Estimated by a model fitted to DFT

A hafnium–niobium defect pair (Hf_{B}–Nb_{B}) in zinc-blende boron nitride was studied in ML-predicted HSE06, where its pairing energy for Hf_{B}′ + Nb_{B}′ → (Hf_{B}–Nb_{B})′′ (positive if bound) equals 2.05 eV.
Within estimated HSE06, a strontium–titanium defect pair (Sr_{Be}–Ti_{Be}) in wurtzite beryllia [P6_3mc] is found to have a pairing energy for Sr_{Be}^× + Ti_{Be}′′ → (Sr_{Be}–Ti_{Be})′′ (positive if bound) of 1.01 eV.
C on Si's site next to Nb on Si's site in alpha-quartz SiO2 [P3221] was studied in estimated HSE06, where its pairing energy for neutral pair from neutral constituents (positive if bound) equals 0.98 eV.
Diffusion of interstitial scandium in zinc-blende gallium(III) arsenide [F-43m] (charge state +3) was studied in ML-estimated HSE06, where its migration barrier equals 1.53 eV.
As on N's site next to interstitial N in wurtzite AlN [P63mc] was studied in estimated HSE06 (remark: shallow levels aren't counted), where its trap depth Ec − Et (+1/0) equals 3.21 eV.
Diffusion of the As_{S}-V_{S} complex in zinc-blende ZnS [F-43m] (charge state -1) was studied in estimated r2SCAN, where its migration barrier equals 2.65 eV.
Within surrogate HSE06, diffusion of interstitial boron in zinc-blende gallium antimonide [F-43m] (charge state -1) is found to have a migration barrier of 0.73 eV.
Interstitial F next to interstitial vanadium (V, which isn't a vacancy) in diamond cubic Si [Fd-3m] was studied in ML-predicted HSE06 (remark: shallow levels aren't counted), where its trap level Et − Ev (+2/+1) equals 0.05 eV.
A carbon–copper defect pair (C_{O}–Cu_{Zn}) in wurtzite zinc(II) oxide was studied in ML-estimated HSE06 (remark: shallow levels aren't counted), where its trap level Et − Ev (+4/+3) equals 0.36 eV.
Within estimated HSE06, Be on Ge's site next to interstitial Fe in diamond-cubic Ge [Fd-3m] is found to have a pairing energy for Be_{Ge}′′ + Fe_{i}^• → (Be_{Ge}–Fe_{i})′ (positive if bound) of 0.89 eV.
Within estimated HSE06, a carbon–lanthanum defect pair (C_{O}–La_{Sn}) in rutile stannic oxide [P4_2/mnm] is found to have a pairing energy for neutral pair from neutral constituents (positive if bound) of 3.24 eV.
Within ML-predicted HSE06, a hafnium–nitrogen defect pair (Hf_{Ga}–N_{i}) in beta-gallia (remark: shallow levels aren't counted) is found to have a trap level Et − Ev (+1/0) of 2.05 eV.